Estimates, from a fitted model

Columns: ML-estimated transverse sound velocity [km s⁻¹]; ML-estimated linear thermal expansivity [ppm/K]; ML-estimated enthalpy of formation [eV atom⁻¹]; ML-estimated Young's modulus [GPa]; ML-estimated bulk modulus [GPa]
Mn3Bi2 1.53 23.5 -0.03 51 40
Nd0.9Eu0.1 1.55 14.2 -0.04 38.1 29
Pd4Sb1.8Ge10.2 2.23 13.5 -0.24 106 100
Na3InB6O12 3.20 16.8 -2.51 71 49
InSb6O8 2.21 12.5 -1.38 67 44
tetragonal Tb2GaGe2 (#127) 2.38 13.9 -0.81 106 79
Sr(HO)2 2.54 14.1 -2.01 48.4 32
Ca5Tm3Ti2N9 3.66 9.3 -1.60 170 120